Estimates, from a fitted model

Columns: ML-estimated band gap energy [eV]; ML-estimated Debye characteristic temperature [K]
ZnMgTe2: 2.7, 210
Ba2Fe4HgS9: 0.9, 240
Pt3Zr5K2O17: 2.6, 400
Bi3Li3O9Yb2: 3.0, 310
CuKSF: 1.8, 270
tetragonal BaSiS4Ag2 [I-42m, no. 121]: 2.4, 220
Ba2Al0.6In0.4CuS4: 2.6, 260
KAs3F10: 6.0, 210
CrHfSr2O7: 1.8, 390
Yb3Sc3WO12: 3.5, 470
Sn3IO5F: 2.7, 290
CsLa0.2Nd1.8Ag3Se5 [Cmcm]: 1.8, 190
TaAg3Se4: 2.3, 140
AlP0.5Sb0.5: 1.8, 370
Ce2CoVO6: 0.67, 410
CdCu1.9Ag0.1SnSe4: 0.9, 220
InSb0.86As0.14: 0.13, 210
VAlS4: 1.5, 270
La2ZrSe5: 1.1, 250
InCd4As3.3Br2.7: 1.7, 160
GaInNa2Te4: 1.4, 160
Na4Ge2Se5: 2.4, 210
Eu3Bi4Se0.05S8.95: 1.1, 210
K2Sb2PdCl14: 1.9, 150
P2F0.03Au0.97: 1.0, 280
Ga3.89Si2.41N0.59: 0.9, 360
Lu0.7La0.3VO4: 3.5, 390
Cd3LaScS6: 2.2, 250
AgGaCs2Br6: 2.6, 140
K0.9Cu0.1NiF3: 4.1, 440
InS2C3NCl5: 3.4, 160
Sc3LaNa3Cs3S9: 2.7, 270